Surrogate-model predictions

Na(110) bonded to TiSi(001) by estimated r2SCAN+rVV10 (remark: this method has passed no lab check, and failed one on pairs that react) -> work of separation 1.03 J/m²